| Formula | Space group | Case | Functional | Remark | Result |
|---|---|---|---|---|---|
| Al3 Gd2 Ge5 La2 Ru4 | No. 6 | - | ML-r²SCAN | without LO-TO splitting | maximum zone-center phonon frequency (no LO-TO splitting) 337 cm-1 |
| Al | Fm-3m | dilute Mo solute | ML-r²SCAN | - | heat of solution with respect to the pure elemental solute -0.88 eV |
| YB4 (100)/ferroelectric orthorhombic HfO2 (100) stack | - | - | ML-r2SCAN+rVV10 with HSE06 band edges | this method failed a lab check | n-type barrier height 1.55 eV |
| Cr3Ge contact to InGaP2 (001) | - | - | ML-r²SCAN | - | interface energy E_int 1.32 J/m2 |